Al5Ag2Zr (114) (I4/mmm) by ML-RPBE -> adsorption energy of N by RPBE -0.95 eV
Mo3Ag3Sr (P-6m2) by ML-DFT-HSE06 -> estimated band gap 0.00 eV